Machine-learning estimates for possibly hypothetical materials (not simulated directly):

[ML-r²SCAN+rVV10 with HSE06 band edges] Cd4 S3 Te1 (space group P4̄3m), S self-interstitial, optimal growth conditions for forming the defect (remark: further charges may be stable): formation energy with Fermi level at valence band top (charge -1) = 3.73 eV